Neural-network predictions for known or invented materials:

crystal & symmetry & theory & conduction-band effective mass [m_e] \\
\hline
RbCoTe2 & P-3m1 & ML-DFT-r2SCAN & 0.59 \\
TaOBrCl2 & C2/m & ML-r2SCAN+rVV10 & 3.8 \\
RbPtCl$_{3}$ & P3$_{1}$21, #152 & ML-r2SCAN+rVV10 & 1.91 \\
Ge$_{6}$Te$_{7}$PIrRh$_{4}$ & P1, #1 & ML-DFT-r2SCAN & 0.70 \\
Sn2ReBr8 & C2/m & ML-DFT-r2SCAN & 4.4 \\
Cs2SnF4 & Fmm2 & ML-DFT-r2SCAN & 0.92 \\
SnBaF6 & P-1, no. 2 & ML-DFT-r2SCAN & 0.68 \\
RbK2CdF5 & Immm, orthorhombic & ML-DFT-r2SCAN & 0.59 \\
HoK4Sc3Se8Te2U & I-4, no. 82 & ML-r2SCAN+rVV10 & 5.6 \\
Cd$_{2}$PtO$_{4}$ & Cmce, #64 & ML-DFT-r2SCAN & 0.50 \\
Li$_{2}$Mg$_{2}$(C$_{2}$O$_{4}$)$_{3}$·2H$_{2}$O & P2$_{1}$/c, #14 & ML-r2SCAN+rVV10 & 7.4 \\
TiAl$_{3}$V$_{2}$O$_{9}$ & C2/m, #12 & ML-r2SCAN+U & 7.4 \\
MgCu$_{2}$SnS$_{4}$ & Pmm2, #25 & ML-HSE06 with spin–orbit coupling & 0.214 \\
SrSnGe2WO10 & C2/c & ML-DFT-r2SCAN & 1.64 \\
ZnScRhO4 & Imma & ML-DFT-r2SCAN & 0.63 \\
CuInAl$_{4}$S$_{8}$ & F$\bar{4}$3m, #216 & ML-DFT-r2SCAN & 0.34 \\
S$_{2}$H$_{4}$CdIN$_{5}$ & P2$_{1}$/c, #14 & ML-r2SCAN+rVV10 & 1.08 \\
TbLuBr3 & C2/m & ML-r2SCAN+rVV10 & 1.45 \\
CaMnZnSi$_{4}$NiO$_{12}$ & P3m1, #156 & ML-r2SCAN+U & 0.51 \\
Al$_{2}$CdGa$_{2}$TeAs$_{2}$P$_{2}$ & Pmma, #51 & ML-DFT-r2SCAN & 0.225 \\
Ba$_{2}$CoNpO$_{6}$ & P$\bar{1}$, #2 & ML-r2SCAN+U & 10.4 \\
Mn$_{12}$H$_{20}$AuF$_{6}$N$_{4}$Sb & P$\bar{1}$, #2 & ML-r2SCAN+rVV10 & 2.42 \\
Tl4Si5O12 & C2/c & ML-DFT-r2SCAN & 1.04 \\
Mg$_{5}$Ni$_{12}$Ag$_{8}$O$_{40}$ & P2$_{1}$, #4 & ML-r2SCAN+U & 3.2 \\